However they are worded, all statements below give machine-learned estimates of the named method's results, not calculations or measurements. Some random noise has been added.

What does ML-estimated r2SCAN give for the segregation energy (minimum dopant energy over interface sites minus its energy within the semiconductor) of As substituting for Si placed at the ZrGe-on-Si(111) interface (remark: an idealized interface)? about -0.93 eV.
Our ML-estimated r2SCAN estimate of the segregation energy (energy change on moving the dopant from inside the semiconductor to its most stable interface site) for Re (hcp) on Ge(001) with S at an interstitial site at the interface (remark: an idealized interface) is -2.3 eV.
With exchange and correlation described by ML-estimated r2SCAN, the segregation energy (dopant energy at the best interface site minus that inside the semiconductor) for a single Se atom replacing Si at the interface between HfOs (relaxed from COD 1523505) and Si(110) (remark: an idealized interface) is -2.0 eV.
The interfacial segregation energy (energy at the preferred interface site, taking the semiconductor interior as zero) obtained with ML-estimated r2SCAN for a single Sn atom replacing Ge sitting between the Gd3Si5 (AlB2 type with ordered vacancies) film and the Ge(110) surface (remark: an idealized interface) is -0.8 eV.
[ML-estimated r2SCAN] The bulk-to-interface transfer energy (dopant energy at the best interface site minus that in the semiconductor) for the Ag_i defect at the interface of LaSi2 on SiGe(001) (remark: an idealized interface) is about -2.69 eV.
Our ML-estimated r2SCAN estimate of the minimum segregation energy (interface minus semiconductor interior, at the most favourable site) for a substitutional N atom at the Ge(001) face beneath a layer of amorphous La2O3 (remark: an idealized interface; a learned potential made the glass) is -1.3 eV.
Evaluating the interfacial dopant segregation energy for interstitial Cl at the Ge(001) face beneath a layer of LaZn5 (remark: an idealized interface) with ML-estimated r2SCAN gives -3.34 eV.
